Machine-learning estimates, not calculations

crystal  space group  case  functional  remark  result
SiC  F-43m  migration of interstitial tungsten, 3C, charge 0  surrogate r2SCAN  -  rate-limiting migration barrier 2.07 eV
HfZrO4  Pc  single Ta atom replacing Hf and Br occupying one O site side by side, an ordered alloy  ML-estimated HSE06  shallow levels aren't counted  thermodynamic -3/-4 level above the valence band 5.27 eV
m-HfO2  -  Al_Hf-O_i complex  ML-predicted HSE06  shallow levels aren't counted  -1/-3 level relative to the VBM 2.78 eV
wurtzite AlN  P63mc  nearest-neighbour pair of substitutional Zn on the Al site and Y at a site normally held by Al  estimated HSE06  shallow levels aren't counted  +1/0 transition level relative to the CBM (downward) 5.41 eV